Rough figures, taken from calculations and perturbed at random

When a pair made of an arsenic-for-germanium substitution and an arsenic-for-germanium substitution in argutite (germanium oxide) is calculated with approximate hybrid DFT (HSE06), the pairing energy (neutral defects, isolated defects minus complex) is 0.86 eV.

We ran approximate hybrid DFT (HSE06) on a pair made of an oxygen-for-carbon substitution and a boron-for-silicon substitution in 4H-carborundum and found that its pairing energy (E_F at the CBM, isolated defects minus complex) is 0.85 eV.

We ran approximate hybrid DFT (HSE06) on C on O's site next to a vacancy of O in monoclinic ZrO2 (P21/c) and found that its pairing energy (C_O^-2 + V_O^+1 ⇌ (C_O–V_O)^-1, isolated defects minus complex) is 0.41 eV.

When F on O's site next to a vacancy of Zn in wurtzite ZnO (P63mc) is calculated with approximate hybrid DFT (HSE06), the pairing energy (E_F at the VBM, isolated defects minus complex) is 0.86 eV.

We ran approximate hybrid DFT (HSE06) on Ba on Hf's site next to a vacancy of O in monoclinic HfO2 (P21/c) and found that its pairing energy (Ba_Hf^-2 + V_O^+1 ⇌ (Ba_Hf–V_O)^-1, isolated defects minus complex) is 1.64 eV.

We ran approximate hybrid DFT (HSE06) on a pair made of a vacancy on the tellurium sublattice and a phosphorus-for-tellurium substitution in zinc-blende ZnTe (remark: the host may rearrange around P_Te–v_Te(-1); P_Te–v_Te can rearrange into a lower defect; v_Te can rearrange into a lower defect) and found that its pairing energy (P_Te^-1 + V_Te^0 ⇌ (P_Te–V_Te)^-1, isolated defects minus complex) is 0.18 eV.

We ran approximate hybrid DFT (HSE06) on a pair made of a tantalum-for-hafnium substitution and a silicon-for-hafnium substitution in ordered Hf0.5Zr0.5O2 (Pc) (ordered alloy) and found that its pairing energy (E_F at midgap, isolated defects minus complex) is 0.36 eV.

When a pair made of a manganese-for-gallium substitution and a beryllium-for-gallium substitution in hexagonal gallium mononitride is calculated with approximate hybrid DFT (HSE06), the pairing energy (neutral defects, isolated defects minus complex) is 1.23 eV.

When Be on Ga's site next to C on O's site in β-Ga2O3 (C2/m) is calculated with approximate hybrid DFT (HSE06), the pairing energy (Be_Ga^-1 + C_O^0 ⇌ (Be_Ga–C_O)^-1, isolated defects minus complex) is -0.62 eV.

We ran approximate hybrid DFT (HSE06) on a pair made of a vacancy on the oxygen sublattice and a silicon-for-aluminum substitution in corundum (aluminium oxide) (remark: Si_Al–v_O can rearrange into a lower defect) and found that its pairing energy (neutral defects, isolated defects minus complex) is 1.06 eV.

We ran approximate hybrid DFT (HSE06) on Y on Al's site next to a vacancy of Al in wurtzite AlN (P63mc) (remark: Y_Al–v_Al can rearrange into a lower defect; v_Al can rearrange into a lower defect) and found that its pairing energy (Y_Al^0 + V_Al^-1 ⇌ (Y_Al–V_Al)^-1, isolated defects minus complex) is 0.48 eV.

We ran approximate hybrid DFT (HSE06) on an oxygen divacancy in rutile tin(IV) oxide (P4_2/mnm) and found that its pairing energy (E_F at the CBM, isolated defects minus complex) is 0.9 eV.

We ran approximate hybrid DFT (HSE06) on a pair made of hydrogen at an interstitial site and a nitrogen-for-oxygen substitution in InGaZnO4 (indium gallium zinc oxide) (P2/m) (ordered alloy) and found that its pairing energy (E_F at the CBM, isolated defects minus complex) is 1.59 eV.

We ran approximate hybrid DFT (HSE06) on a pair made of a vacancy on the oxygen sublattice and a zirconium-for-lanthanum substitution in hexagonal lanthanum(III) oxide (P-3m1) and found that its pairing energy (Zr_La^+1 + V_O^+2 ⇌ (Zr_La–V_O)^+3, isolated defects minus complex) is 0.76 eV.

When a pair made of a tin-for-germanium substitution and a carbon-for-silicon substitution in zinc-blende Si0.5Ge0.5 (ordered alloy) is calculated with approximate hybrid DFT (HSE06) (remark: C_Si–Sn_Ge(0) can rearrange into a lower defect; C_Si(0) can rearrange into a lower defect; Sn_Ge(0) can rearrange into a lower defect), the pairing energy (E_F at midgap, isolated defects minus complex) is 0.37 eV.

When a pair made of sodium at an interstitial site and substitutional carbon in elemental silicon-I is calculated with approximate hybrid DFT (HSE06) (remark: the host may rearrange around C_Si–Na_i(-1)), the pairing energy (C_Si^0 + Na_i^+1 + 2 e⁻ ⇌ (C_Si–Na_i)^-1, isolated defects minus complex) is 0.18 eV.